Compound, Symmetry, System, Theory, Remark, Result
BaZrO3, I4/mcm, "Ba and Zr on each other's sites, charge: 0", ML-r2SCAN meta-GGA, -, formation energy of a close antisite pair 6.40 eV
orthorhombic CaY2Ru4PtRh3, "Cmcm, #63", -, ML-HSE06 hybrid DFT, -, estimated band gap 0.00 eV
Rb2Dy2SiSe4S, I-42d, -, ML-r2SCAN meta-GGA, -, ε_∞ 5.57
Au3Ga in contact with AlGaSb2(001), -, -, ML-r2SCAN meta-GGA, -, specific interfacial energy 0.23 J/m2
orthorhombic SrCoO3, "C222_1, #20", -, ML-r2SCAN+U, -, shear elastic modulus 55 GPa
CaWO4(112) with an Ag(001) overlayer, -, -, ML-r2SCAN+rVV10 with HSE06 band edges, -, n-type SBH 1.19 eV
orthorhombic CuGa, "Immm, #71", -, ML-r2SCAN meta-GGA, -, room-temperature resistivity 7.4 uOhm cm
orthorhombic Li3BeAlSi2O8, "P2_12_12, #18", "(001) slab, from the bulk band edges", ML-r2SCAN meta-GGA, -, ionisation energy 7.26 eV
Hf4GeC2As, P-6m2, (20-21) surface, ML-GGA-PBEsol, -, γ_surf 2.04 J/m2
orthorhombic Tl2Ta3VO11, "C222_1, #20", (010) slab, ML-r2SCAN meta-GGA, -, ionisation energy 6.47 eV
Rh2Pt3P10, P21/c, -, ML-r2SCAN meta-GGA, -, "average LTC at 300 K excluding isotope scattering, from r2SCAN Boltzmann transport calculations 37 W m⁻¹ K⁻¹"
junction between CdS1−xSex (x = 0.1875) and In0.1875Al0.75Ga0.0625As0.6875Sb0.3125 on GaAs(001), -, -, ML-HSE06 with spin–orbit coupling, this method failed a lab check, valence band discontinuity ΔE_v (positive if higher in CdS0.8125Se0.1875) -1.46 eV
tetragonal CaCuZnGa2, "I-4m2, #119", -, ML-r2SCAN meta-GGA, -, formation energy from the elements -0.36 eV atom⁻¹
tetragonal Pu3Sc2AsS4, "I4/m, #87", -, ML-r2SCAN meta-GGA, -, compression modulus 79 GPa
AgZnAlTe3, C2221, -, ML-HSE06 hybrid DFT, -, formation energy from the elements -0.51 eV atom⁻¹
(TeO2)0.817(La2O3)0.183 glass, -, -, ML-r2SCAN meta-GGA, a learned potential made the glass, estimated electronic gap counting tail states 2.72 eV